Q: What does an ML model of the study of adsorption in HSE06+D4 (starting from r2SCAN+rVV10's structures) give for a (1-21)-oriented MgZn3Ga2Se8 surface [P-1, #2]?
A: The adsorption energy of O by HSE06+D4 is 1.56 eV.

Q: What does an ML model of the study of adsorption in HSE06 (starting from r2SCAN's structures) give for the (001) surface of NaCaMgPb [Cmmm]?
A: The adsorption energy of N by HSE06 is -0.18 eV.

Task: estimate the ML-r²SCAN result for the (10-11) surface of Lu4O5 [P63/mmc].
Answer: adsorption energy of HCOO by r2SCAN -3.88 eV

Q: What does ML-RPBE give for the (101) surface of MnCoNiS [P4/nmm]?
A: The adsorption energy of N by RPBE is -0.10 eV.

Q: What does ML-RPBE give for a (103)-oriented CaRh2As2 surface [I4/mmm, #139]?
A: The adsorption energy of CH3 by RPBE is 1.01 eV.

Q: What does ML-RPBE give for a (116)-oriented MnPt2 surface [I41/amd, #141]?
A: The adsorption energy of CO by RPBE is -1.42 eV.

Task: estimate the ML model of the study of adsorption in HSE06+D4 (starting from r2SCAN's structures) result for a (001)-oriented Ag2CuBTe4 surface [I-42m, #121].
Answer: adsorption energy of H by HSE06+D4 0.12 eV

Task: estimate the ML-r²SCAN result for a (001)-oriented CuNiF4 surface [P21/c, #14].
Answer: adsorption energy of OOH by r2SCAN 4.26 eV